A fitted model's guesses for materials that may not exist (not simulated directly)

[ML-DFT-r2SCAN] Ta4BTe5 (C2/m): ρλ along the worst axis = 131 ×10⁻¹⁶ Ω m²
[ML-DFT-r2SCAN] TaCr3Mn4 (Pmmm): ρλ along the worst axis = 16.2 ×10⁻¹⁶ Ω m²
[ML-DFT-r2SCAN] La6Fe2Sn (Immm): ρλ along the worst axis = 55 ×10⁻¹⁶ Ω m²
[ML-DFT-r2SCAN] Pd2PtAu8 (C2/m): ρλ along the worst axis = 13.1 ×10⁻¹⁶ Ω m²
[ML-DFT-r2SCAN] Y3RhIn3Ge2 (P4/mnc): ρλ along the worst axis = 40.0 ×10⁻¹⁶ Ω m²
[ML-DFT-r2SCAN] IOs3Si2 (Imma): ρλ along the worst axis = 82 ×10⁻¹⁶ Ω m²
[ML-DFT-r2SCAN] Y3PtW2 (Pnma): ρλ along the worst axis = 49.0 ×10⁻¹⁶ Ω m²
[ML-DFT-r2SCAN] Na6Bi3As3Au4 (Pmmm): ρλ along the worst axis = 243 ×10⁻¹⁶ Ω m²
[ML-r2SCAN+rVV10] SrY5Te8 (I-4): ρλ along the worst axis = 57 ×10⁻¹⁶ Ω m²
[ML-DFT-r2SCAN] TaCo2B6Pd12 (P-3m1): ρλ along the worst axis = 28.8 ×10⁻¹⁶ Ω m²
[ML-DFT-r2SCAN] ZnSc4Se3 (Cmmm): ρλ along the worst axis = 31.6 ×10⁻¹⁶ Ω m²
[ML-DFT-r2SCAN] Fe5CoAl6 (Cmmm): ρλ along the worst axis = 33.4 ×10⁻¹⁶ Ω m²
[ML-DFT-r2SCAN] Ba4Zn3 (I4/mmm): ρλ along the worst axis = 34.8 ×10⁻¹⁶ Ω m²
[ML-DFT-r2SCAN] TiV6Pt (Amm2): ρλ along the worst axis = 14.1 ×10⁻¹⁶ Ω m²
[ML-DFT-r2SCAN] Ca3Mg2In4 (C2/m): ρλ along the worst axis = 40.8 ×10⁻¹⁶ Ω m²
[ML-DFT-r2SCAN] Ca3Ag3Al8 (Immm): ρλ along the worst axis = 27.2 ×10⁻¹⁶ Ω m²
[ML-DFT-r2SCAN] Mo3GaSi5 (Pnnm): ρλ along the worst axis = 58 ×10⁻¹⁶ Ω m²
[ML-DFT-r2SCAN] ScHfBi (I4/mmm): ρλ along the worst axis = 26.3 ×10⁻¹⁶ Ω m²
[ML-DFT-r2SCAN] YRh4Zn8 (I4/mmm): ρλ along the worst axis = 19.8 ×10⁻¹⁶ Ω m²
[ML-DFT-r2SCAN] Pt12Ga3Si (P4/mmm): ρλ along the worst axis = 21.8 ×10⁻¹⁶ Ω m²
[ML-DFT-r2SCAN] TaCoCr (P6_3/mmc): ρλ along the worst axis = 16.1 ×10⁻¹⁶ Ω m²
[ML-DFT-r2SCAN] Sc3Pd4Sn (P2_12_12): ρλ along the worst axis = 23.2 ×10⁻¹⁶ Ω m²
[ML-DFT-r2SCAN] Hf2Pd3Cu (P4mm): ρλ along the worst axis = 25.8 ×10⁻¹⁶ Ω m²
[ML-DFT-r2SCAN] Mo5Cr (C2/m): ρλ along the worst axis = 11.4 ×10⁻¹⁶ Ω m²
[ML-DFT-r2SCAN] La6Y4Mg40Cu3Ni2 (C2/m): ρλ along the worst axis = 37.7 ×10⁻¹⁶ Ω m²
[ML-DFT-r2SCAN] Nb6Si6Ni4Ru15RhAu3 (P4/mbm): ρλ along the worst axis = 85 ×10⁻¹⁶ Ω m²
[ML-DFT-r2SCAN] Pd2Pt3Ge2 (C2/m): ρλ along the worst axis = 17.4 ×10⁻¹⁶ Ω m²
[ML-DFT-r2SCAN] YRh3Si2 (Imma): ρλ along the worst axis = 69 ×10⁻¹⁶ Ω m²
[ML-DFT-r2SCAN] Ca2Ag3Sn2 (C2/m): ρλ along the worst axis = 40.5 ×10⁻¹⁶ Ω m²
[ML-DFT-r2SCAN] CaLaIn4Ga2 (P-6m2): ρλ along the worst axis = 24.0 ×10⁻¹⁶ Ω m²
[ML-DFT-r2SCAN] Pd6CuAl (P4/mmm): ρλ along the worst axis = 8.6 ×10⁻¹⁶ Ω m²
[ML-DFT-r2SCAN] O2Mg6Zn3 (P-62m): ρλ along the worst axis = 36.7 ×10⁻¹⁶ Ω m²